Estimated by a model fitted to DFT

| formula | method | remark | work of separation [J/m²] |
|---|---|---|---|
| P21/m ZrTe3(001) on R-3 Pd20Te7(01-12) | surrogate r2SCAN+rVV10 | - | 1 |
| TaO2(101)/MgGeN2(010) stack | surrogate r2SCAN+rVV10 | this method failed a lab check: work of separation | 3.1 |
| Pnma TiB(101) on I4/mcm SrS2(100) | surrogate r2SCAN+rVV10 | this method failed a lab check: work of separation | 3.9 |
| KMgF3(100)/CaH2(011) stack | surrogate r2SCAN+rVV10 | - | 0.7 |
| TbHg(111)/BeF2(10-10) stack | surrogate r2SCAN+rVV10 | this method failed a lab check: work of separation | 1.3 |
| Pt(001)/C54-structured TiSi2(111) interface | surrogate r2SCAN+rVV10 | this method has passed no lab check, and failed one on pairs that react | 4.6 |
| Tl(0001)/PtSi(210) interface | surrogate r2SCAN+rVV10 | this method has passed no lab check, and failed one on pairs that react | 1.3 |
| P212121 Ag2GeO3(001) on R-3c MgCO3(10-14) | surrogate r2SCAN+rVV10 | - | 1 |
| Fm-3m Ag(111) on P63/mmc Cd(10-10) | surrogate r2SCAN+rVV10 | - | 1.8 |
| P63/mmc CaIn2P2(10-10) on F-43m TiCoSb(110) | surrogate r2SCAN+rVV10 | - | 1.4 |
| P4/mmm NbRu(101) on P213 CoSi(100) | surrogate r2SCAN+rVV10 | - | 4.3 |
| Pm-3m FeCo(110) on Cmcm YGe3(010) | surrogate r2SCAN+rVV10 | - | 3.9 |
| CuAu3(110)/BiScO3(010) stack | surrogate r2SCAN+rVV10 | this method failed a lab check: work of separation | 1.2 |
| Co2MnSi(111)/La2O2Te(101) stack | surrogate r2SCAN+rVV10 | this method failed a lab check: work of separation | 1.4 |
| Fm-3m PbTe(110) on I41/amd ScVO4(101) | surrogate r2SCAN+rVV10 | - | 0.6 |
| Al(111)/BaO-terminated BaTiO3(001) interface | surrogate r2SCAN+rVV10 | this method failed a lab check: a work of adhesion's change between two substrates | 0.6 |
| Fe(100)/GaAs(100) stack | surrogate r2SCAN+rVV10 | this method failed a lab check: work of separation | 2.6 |
| C2/m NbTe2(20-1) on P63/mmc WS2(0001) | surrogate r2SCAN+rVV10 | this method failed a lab check: work of separation | 0.3 |
| Cmce P(010) on Imma Ca3GeO(121) | surrogate r2SCAN+rVV10 | - | 1.1 |
| V3B4(110)/Ti4O5(001) stack | surrogate r2SCAN+rVV10 | - | 3 |
| Cu(111)/CdF2(110) interface | surrogate r2SCAN+rVV10 | this method failed a lab check: a work of adhesion's change between two substrates | 1 |
| Pm-3m YPt3(100) on P4mm PbTiO3(100) | surrogate r2SCAN+rVV10 | this method failed a lab check: work of separation | 2.8 |
| Te(10-10)/HfS2(0001) stack | surrogate r2SCAN+rVV10 | - | 0.2 |
| Pr(0001)/MoN(11-20) stack | surrogate r2SCAN+rVV10 | - | 3.4 |
| β-W(100)/Nd2O2Se(0001) stack | surrogate r2SCAN+rVV10 | this method failed a lab check: work of separation | 2.1 |
| CoSi(100)/Te3SeO8(001) stack | surrogate r2SCAN+rVV10 | this method failed a lab check: work of separation | 0.8 |
| Ga(010) on YAlO3(010) (orthorhombic perovskite structure) | surrogate r2SCAN+rVV10 | this method failed a lab check: a work of adhesion's change between two substrates | 1.8 |
| Ga2Te5(100)/CaGeN2(110) stack | surrogate r2SCAN+rVV10 | - | 0.6 |
| SrAg5(11-21)/Nb3Ge(100) stack | surrogate r2SCAN+rVV10 | - | 2.5 |
| Pt3Sn(111) on YTaO4(010) (M′-fergusonite structure) | surrogate r2SCAN+rVV10 | this method failed a lab check: a work of adhesion's change between two substrates | 0.7 |
| Co(0001) on B-ended W2B(001) (CuAl2 structure) | surrogate r2SCAN+rVV10 | this method has passed no lab check, and failed one on pairs that react | 4.7 |
| P6/mmm SrPd5(0001) on Fm-3m La(111) | surrogate r2SCAN+rVV10 | - | 3.9 |